Machine-learning estimates, not calculations

## alpha-quartz GeO2 in P3121, Ba on Ge's site next to interstitial F
ML-hybrid DFT (HSE06) results
remark: shallow levels aren't counted
transition level above valence band (0/-1): 1.93 eV

## zincblende gallium arsenide, (Ga_As + C_Ga) complex
ML-hybrid DFT (HSE06) results
remark: shallow levels aren't counted
transition level above valence band (+1/0): 0.23 eV

## beta-silicon nitride, (Mn_i + Br_N) complex
ML-predicted hybrid DFT (HSE06) results
remark: shallow levels aren't counted
transition level above valence band (+1/0): 3.48 eV

## alpha-alumina, (Fe_i + Zr_Al) complex
ML-predicted hybrid DFT (HSE06) results
remark: shallow levels aren't counted
transition level above valence band (+4/+3): 1 eV

## HfZrO4 in Pc, Re on Zr's site next to S on O's site, an ordered alloy
ML-estimated hybrid DFT (HSE06) results
remark: shallow levels aren't counted
transition level above valence band (0/-1): 4.33 eV

## carbon (C) in Fd-3m, (Pd_C + Ga_C) complex
ML-predicted hybrid DFT (HSE06) results
remark: shallow levels aren't counted
transition level above valence band (-2/-3): 5.25 eV

## HfO2 in Pca21, Zr on Hf's site next to interstitial Hf
ML-hybrid DFT (HSE06) results
remark: shallow levels aren't counted
transition level above valence band (+4/+3): 3.71 eV

## tetragonal strontium titanate in I4/mcm, (Na_Sr + Ge_Sr) complex
ML-predicted hybrid DFT (HSE06) results
remark: shallow levels aren't counted
transition level above valence band (+1/-1): 2.34 eV

## alpha-quartz silica in P3_221, (Si_i + As_Si) complex
ML-predicted hybrid DFT (HSE06) results
remark: shallow levels aren't counted
transition level above valence band (+3/+1): 0.97 eV

## hexagonal gallium nitride, (Y_Ga + P_N) complex
ML-predicted hybrid DFT (HSE06) results
remark: shallow levels aren't counted
transition level above valence band (+1/0): 0.42 eV

## diamond cubic Si in Fd-3m, Pt on Si's site next to interstitial N
ML-estimated hybrid DFT (HSE06) results
remark: shallow levels aren't counted
transition level above valence band (0/-1): 0.69 eV

## rhombohedral lanthanum aluminate in R-3c, (Ni_i + Sr_La) complex
ML-estimated hybrid DFT (HSE06) results
remark: shallow levels aren't counted
transition level above valence band (+1/0): 2.39 eV

## h-boron nitride, (Na_i + F_N) complex
ML-estimated hybrid DFT (HSE06) results
remark: shallow levels aren't counted
transition level above valence band (+1/-1): 3.63 eV

## beta-gallium oxide, (W_Ga + Ti_Ga) complex
ML-predicted hybrid DFT (HSE06) results
remark: shallow levels aren't counted
transition level above valence band (+4/+3): 1.5 eV

## gallium antimonide-I, (Si_Sb + Ca_Ga) complex
ML-hybrid DFT (HSE06) results
remark: shallow levels aren't counted
transition level above valence band (-1/-2): 0.26 eV

## wurtzite AlN in P63mc, Sn on Al's site next to interstitial Li
ML-hybrid DFT (HSE06) results
remark: shallow levels aren't counted
transition level above valence band (+2/0): 3.71 eV

## zincblende zinc selenide in F-43m, (Be_i + S_Se) complex
surrogate hybrid DFT (HSE06) results
remark: shallow levels aren't counted
transition level above valence band (+2/0): 1.98 eV

## sphalerite-type cadmium telluride, defect pair of an interstitial vanadium atom and tellurium-site silicon
ML-hybrid DFT (HSE06) results
remark: shallow levels aren't counted
transition level above valence band (0/-1): 1.1 eV

## monoclinic zirconia, (Li_i + Sc_Zr) complex
ML-predicted hybrid DFT (HSE06) results
remark: shallow levels aren't counted
transition level above valence band (+1/0): 0.39 eV

## hafnon (hafnium silicate), (Ni_i + P_Si) complex
ML-hybrid DFT (HSE06) results
remark: shallow levels aren't counted
transition level above valence band (-1/-3): 6.26 eV

## zinc-blende InP in F-43m, Ga on In's site next to interstitial N
estimated hybrid DFT (HSE06) results
remark: shallow levels aren't counted
transition level above valence band (0/-1): 0.97 eV

## rutile SnO2 in P42/mnm, C on O's site next to Sb on Sn's site
estimated hybrid DFT (HSE06) results
remark: shallow levels aren't counted
transition level above valence band (+7/+5): 0.51 eV